Machine-learning estimates, not calculations

With ML-predicted r²SCAN+rVV10, we obtain for a film of YPtSb(100) on Ca3SnO(100) a work of separation of 1.22 J/m². Calculations on a film of FeNi(001) on SrMoO4(001) with ML-predicted r²SCAN+rVV10 (remark: this method failed a lab check: work of separation) yield a work of separation of 1.57 J/m².